# ML estimates for known or invented materials

According to ML-HSE06, non-crystalline As18Ge4Sb16Se48Te14 (remark: a learned potential made the glass) has an estimated gap without tail states of 1.8 eV.

According to ML-r2SCAN, non-crystalline Al0.39La0.34Ta0.17Si0.1O1.72 (remark: a learned potential made the glass) has an estimated gap with tail states of 4.2 eV.

At the ML-HSE06 level, non-crystalline As18Sb3Se16Te63 (remark: a learned potential made the glass) shows an estimated gap without tail states of 1.3 eV.

According to ML-r2SCAN, non-crystalline SiTiOxNy (Si:Ti = 62:38, O:N = 66:34) (remark: a learned potential made the glass) has an estimated gap with tail states of 2.0 eV.

At the ML-r²SCAN+D3 level, non-crystalline Ge31Sb17Se41Te11 (remark: a learned potential made the glass) shows an estimated gap without tail states of 1.3 eV.

According to ML-r2SCAN, non-crystalline Ta0.42Si0.4Ti0.1Y0.08O2.17 (remark: a learned potential made the glass) has an estimated gap with tail states of 3.5 eV.

According to ML-r²SCAN+D3, non-crystalline As23S10Se67 (remark: a learned potential made the glass) has an estimated gap without tail states of 1.7 eV.

According to ML-r²SCAN+D3, non-crystalline Ge6Sb30Se64 (remark: a learned potential made the glass) has an estimated gap without tail states of 1.4 eV.

At the ML-HSE06 level, non-crystalline Sc0.55Si0.2Al0.14Ta0.11O1.71 (remark: a learned potential made the glass) shows an estimated gap with tail states of 5.3 eV.

At the ML-HSE06 level, non-crystalline Ge0.53Sc0.39La0.08O1.765 (remark: a learned potential made the glass) shows an estimated gap with tail states of 4.9 eV.

At the ML-r2SCAN level, amorphous Al47Si46Mg7 oxide (remark: a learned potential made the glass) shows an estimated gap with tail states of 4.4 eV.

At the ML-HSE06 level, non-crystalline SiMgScAlOxNy (Si:Mg:Sc:Al = 75:12:8:5, O:N = 77:23) (remark: a learned potential made the glass) shows an estimated gap with tail states of 4.5 eV.

According to ML-HSE06, non-crystalline As37Se29Te34 (remark: a learned potential made the glass) has an estimated gap without tail states of 1.6 eV.

According to ML-HSE06, non-crystalline SiLaOxNy (Si:La = 96:4, O:N = 64:36) (remark: a learned potential made the glass) has an estimated gap with tail states of 4.5 eV.

At the ML-r²SCAN+D3 level, non-crystalline S58Sb25Se8Si9 (remark: a learned potential made the glass) shows an estimated gap without tail states of 1.9 eV.

According to ML-r2SCAN, non-crystalline Al0.66Si0.23Y0.11O1.615 (remark: a learned potential made the glass) has an estimated gap with tail states of 4.4 eV.